To the reader: each result here is what a machine-learned model estimates the named functional would give, not a calculation or measurement. Some random noise has been added.

Density functional theory with ML-HSE06 puts the neutral binding energy (referenced to the two isolated neutral defects, positive if pairing is favoured) for N occupying one O site and Br substituting for O on neighbouring sites in HfZrO4 (Pc) at 3.8 eV.
Next is a layer of Cu(111) on a substrate of B-ended ReB2(0001) (rhenium diboride structure) with C at an areal density of 3.9 nm^-2 sandwiched between them (remark: not checked against measurements), where ML-r2SCAN puts the work of separation (relaxed separated slabs minus the joined interface, per unit area, with the impurity on its preferred side) at 1.71 J/m².
ML-r2SCAN best-site segregation energy for interstitial Ta at the boundary between Si(110) and a film of VSi2 (CrSi2 type) (remark: an idealized interface): -1.36 eV.
Evaluating the total binding energy (neutral cluster relative to all its separate neutral parts, positive if bound) for the vacancy-dopant cluster ZnBeV in germanium with ML-HSE06 gives 1.6 eV.
In the case of S at an interstitial site sitting between the Nb3Ge (A15) film and the Ge(110) surface (remark: an idealized interface), the dopant segregation energy (positive if the dopant prefers the semiconductor interior to every interface site) from ML-r2SCAN is -1.60 eV.
Question: For the Al(111)/V-ended VB2(0001) (aluminium diboride structure) junction incorporating a sheet density of 1.1e15 C atoms per cm² (remark: this method has passed no lab check, and failed one on pairs that react), what is the relaxed work of separation in ML-r2SCAN+rVV10? Answer: 4.6 J/m².
What does ML-r2SCAN give for the relaxed adhesion energy (work per area to split the interface, minimized over which surface keeps the impurity) of Sb(0001) deposited over S at 11.5 atoms per nm² on TiO2(110) (rutile structure) (remark: not checked against measurements)? about 0.2 J/m2.
